Estimated by a model fitted to DFT

With surrogate HSE06, we obtain for a vanadium interstitial next to a La substitutional on Ga in wurtzite GaN in #186 a binding energy (positive if they attract) (La_Ga(0) + vanadium_i(0) → La_Ga–vanadium_i(0)) of 0.45 eV.

Calculations on a Mn–Ga defect pair (Mn$_{Al}$–Ga$_{Al}$) in 2H-AlN with ML-estimated HSE06 (remark: shallow levels aren't counted) yield a transition level above valence band (+1/0) of 1.33 eV.

Calculations on a F–Nb defect pair (F$_{i}$–Nb$_{Mo}$) in 2H-MoS$_{2}$ with ML-HSE06 yield a binding energy (positive if they attract) (Nb_Mo(-1) + F_i(-1) + h⁺ → Nb_Mo–F_i(-1)) of 0.02 eV.

Calculations on a C–Be defect pair (C$_{Sn}$–Be$_{Sn}$) in rutile SnO$_{2}$ with ML-estimated HSE06 yield a binding energy (positive if they attract) (between neutral defects) of 1.3 eV.

With ML-HSE06, we obtain for La on Ga's site next to Lu on In's site in InGaZnO4 in P2/m (an ordered alloy) (remark: shallow levels aren't counted) a transition level above valence band (+2/+1) of 0.07 eV.

With ML-predicted HSE06, we obtain for a vanadium interstitial next to a Si vacancy in beta-Si$_{3}$N$_{4}$ in #176 a binding energy (positive if they attract) (v_Si(-1) + vanadium_i(+2) → v_Si–vanadium_i(+1)) of 4.71 eV.

Calculations on Ca migration by the vacancy mechanism in SiC in F-43m (3C, on Si's site, paired with a vacancy of Si, charge +2) with ML-HSE06 yield a migration barrier of 5.13 eV.

With ML-estimated r2SCAN, we obtain for vacancy-assisted diffusion of substitutional Co on N sites in rock salt TiN a migration barrier of 3.62 eV.

Calculations on C$_{i}$ migration in bixbyite In$_{2}$O$_{3}$ (charge state -2) with estimated r2SCAN yield a migration barrier of 1.97 eV.

Calculations on Na$_{i}$ migration in bixbyite Y$_{2}$O$_{3}$ (charge state +1) with ML-predicted r2SCAN yield a migration barrier of 1.41 eV.

Calculations on Ag on Ga's site next to Be on Ga's site in zinc-blende GaAs in F-43m with ML-HSE06 yield a binding energy (positive if they attract) (Ag_Ga(0) + Be_Ga(-1) → Ag_Ga–Be_Ga(-1)) of 0.06 eV.

With ML-HSE06, we obtain for Sr on La's site next to Ta on La's site in hexagonal La2O3 in P-3m1 a binding energy (positive if they attract) (Fermi level at mid-gap) of 0.44 eV.

Calculations on Co migration by the interstitial mechanism in ZrO2 in P42/nmc (tetragonal, charge +2) with ML-r2SCAN yield a migration barrier of 2.26 eV.

With surrogate HSE06, we obtain for a Mg–Fe defect pair (Mg$_{Hf}$–Fe$_{Hf}$) in monoclinic HfO$_{2}$ in #14 a binding energy (positive if they attract) (Fe_Hf(0) + Mg_Hf(0) → Fe_Hf–Mg_Hf(0)) of 0.7 eV.

With surrogate r2SCAN, we obtain for vacancy-assisted diffusion of substitutional O on Ti sites in rock salt TiC a migration barrier of 4.69 eV.

Calculations on Au$_{i}$ migration in anatase TiO$_{2}$ (charge state +2) with ML-estimated r2SCAN yield a migration barrier of 1.36 eV.

With estimated HSE06, we obtain for a Ti–Mg defect pair (Ti$_{La}$–Mg$_{Al}$) in rhombohedral AlLaO$_{3}$ in #167 a binding energy (positive if they attract) (Mg_Al(-1) + Ti_La(+1) → Mg_Al–Ti_La(0)) of 0.47 eV.

With ML-HSE06, we obtain for N on O's site next to Sc on Ti's site in tetragonal SrTiO3 in I4/mcm a binding energy (positive if they attract) (N_O(+2) + Sc_Ti(-1) → N_O–Sc_Ti(+1)) of -0.02 eV.

Calculations on a Li–N defect pair (Li$_{i}$–N$_{Ge}$) in Ge-I with estimated HSE06 yield a binding energy (positive if they attract) (Fermi level at mid-gap) of 0.98 eV.

With surrogate HSE06, we obtain for a vanadium interstitial next to a Ga substitutional on B in cubic BAs in #216 a binding energy (positive if they attract) (Ga_B(0) + vanadium_i(0) → Ga_B–vanadium_i(0)) of 0.16 eV.

Calculations on S$_{i}$ migration in tetragonal SnO (charge state +2) with estimated r2SCAN yield a migration barrier of 1.07 eV.

With surrogate HSE06, we obtain for a P–Cu defect pair (P$_{Si}$–Cu$_{Si}$) in zircon-type HfSiO$_{4}$ (remark: shallow levels aren't counted) a transition level above valence band (0/-1) of 2 eV.

Calculations on a Na–N defect pair (Na$_{Al}$–N$_{As}$) in zinc blende AlAs with ML-predicted HSE06 yield a binding energy (positive if they attract) (N_As(0) + Na_Al(-2) → N_As–Na_Al(-2)) of 0.9 eV.

Calculations on a Na–Bi defect pair (Na$_{i}$–Bi$_{Si}$) in diamond cubic Si with estimated HSE06 yield a binding energy (positive if they attract) (between neutral defects) of 0.18 eV.